Estimated by a model fitted to DFT

formula & symmetry & system & method & migration barrier [eV] \\
\hline
SiC (silicon carbide) & P6$_3$mc & Bi diffusing interstitially, 4H, triply positive & ML-predicted DFT-r2SCAN & 3.12 \\